# ML estimates for materials that may not exist

[ML-r²SCAN] amorphous Zr50Sr50 oxide (remark: a learned potential made the glass): total dielectric constant (electronic + ionic) = 16.9
[an ML model of the study of adsorption in HSE06 (starting from r²SCAN's structures)] Ti2MoN4 (Amm2), (010) surface: H adsorption energy (HSE06) = -1.08 eV
[ML-HSE] vanadium titanium tantalum oxide V₂Ti₅Ta₄O₂₁ (C2, #5): ε_inf = 5.65
[ML-r²SCAN] cesium calcium bromide CsCaBr₃ (Pm3̄m, #221): electronic contribution to the dielectric constant from r2SCAN = 2.92
[ML-r²SCAN] zirconium aluminum germanide ZrAl₂Ge₂ (Cmcm, #63): predicted band gap Eg = 0.00 eV
[ML-r²SCAN] BaY₇V₇Ag₃Rh₁₄ (C2, #5), (100)-oriented surface: γ_surf = 1.26 J/m^2
[ML-HSE06 + SOC] GaAs₁₋ₓSbₓ (x = 0.125)/In₀.₁₈₇₅Ga₀.₈₁₂₅As₀.₇₅Sb₀.₂₅ on a (001) InP substrate (remark: this method failed a lab check): valence band offset ΔEv (positive if lower in In₀.₁₈₇₅Ga₀.₈₁₂₅As₀.₇₅Sb₀.₂₅) = 0.00 eV
[ML-r²SCAN] Sc (Im3̄m, #229), dilute Ir impurity: E_sol relative to the pure solute element = -1.79 eV
[ML-HSE] ZrSeF₂ (I4̄m2, #119): predicted band gap Eg = 2.28 eV
[ML-r²SCAN+rVV10 with HSE06 band edges] potassium magnesium indium telluride KMg₂InTe₄ (I4̄2m, #121), Li replacing Mg (Li_Mg), in the growth that favours it most (remark: further charges may be stable): defect formation energy at mid-gap = 0.19 eV
[ML-r²SCAN] ZnGa₂SiAs₄ (I4̄, #82): electronic contribution to the dielectric constant from r2SCAN = 11.3
[ML-r²SCAN with HSE06 band edges] CrP₂/c-BN(001) interface (remark: this method failed a lab check): barrier height ΦBn = 3.14 eV
[ML-r²SCAN with HSE06 band edges] AlGaTeO₆ (P312, #149), Mg replacing Al (Mg_Al) (remark: further charges may be stable): acceptor level (0/-1) above Ev = 1.14 eV
[ML-r²SCAN] Zr₈V₇ReMo₄₈ intermetallic (Pm, #6): plasma energy ħω_p = 5.19 eV
[ML-r²SCAN on a learned potential's paths] Ti₂Co₂Ir₂ZnGa (P4̄m2, #115), diffusion of interstitial Zn, path: the easiest: activation energy for migration = 0.33 eV
[ML-r²SCAN+rVV10] Ag₂BaSnSe₄(001) on top of La₄Ti₃O₁₂(0001) (remark: this method failed a lab check): interfacial work of separation = 0.50 J/m^2
[ML-r²SCAN+rVV10 with HSE06 band edges] Tl(0001) on PbF2(110) (fluorite structure): barrier height ΦBn = 1.96 eV
[ML-r²SCAN+rVV10 with HSE06 band edges] P63mc AlN(11-20) on Fm-3m Cs2SnCl6(100): valence band offset ΔEv (positive if lower in Cs₂SnCl₆) = 1.56 eV
[ML-r²SCAN+rVV10] hafnium titanium tin oxide Hf₂Ti₂Sn₃O₁₄ (I4₁md, #109): shear modulus G = 102 GPa
[ML-r²SCAN+rVV10 with HSE06 band edges] P41212 SiO2(100) on Fm-3m K2Se(110), fit 2: valence band offset ΔEv (positive if lower in K₂Se) = -3.45 eV
[ML-r²SCAN+rVV10 with HSE06 band edges] 1L Sb₂Te₃ contacted by V(110) (remark: this method failed a lab check): barrier height ΦBn = -0.18 eV
[ML-r²SCAN] YSn3 on CdS(10-10): interfacial energy per unit area (γ_int) = -0.66 J/m^2
[ML-r²SCAN] Ga₅S₅Br (Pmn2₁, #31): CBM effective mass = 0.71 m_e
[ML-r²SCAN+rVV10 with HSE06 band edges] stannite Cu₂CdSnTe₄, Al replacing Sn (Al_Sn), in the growth that favours it most (remark: further charges may be stable): defect formation energy at mid-gap = 0.09 eV
[ML-GGA-PBEsol] Dy10Mg5Zn6Sn (Fmm2): shear modulus G = 30.4 GPa
[ML-r²SCAN] Cu (Fm-3m), dilute Hf solute: E_sol relative to the pure solute element = 0.60 eV
[ML-r²SCAN with HSE06's shift] amorphous 80SiO₂·20PbO (remark: a learned potential made the glass; this method failed a lab check): predicted Tauc optical gap = 4.88 eV
[ML-r²SCAN with HSE06 band edges] calcium iridium oxide Ca₃IrO₆ (P2₁/c, #14), interstitial Ca (Caᵢ), in the growth that favours it most (remark: further charges may be stable): defect formation energy at mid-gap = 2.95 eV
[ML-RPBE] Ni6Au5Sn (Immm), (100) surface: vacuum work function = 4.71 eV
[ML-r²SCAN+rVV10 with HSE06 band edges] TiO₂(001) (anatase structure) covered by Pd(001): barrier height ΦBn = 0.64 eV
[ML-r²SCAN+rVV10 with HSE06 band edges] monolayer antimonene on CuZn(110) (remark: this method failed a lab check): barrier height ΦBn = 0.62 eV
[ML-r²SCAN] NaErSn2O6 (Pmn21), (010) surface (remark: 4f levels left out): ionization potential = 6.56 eV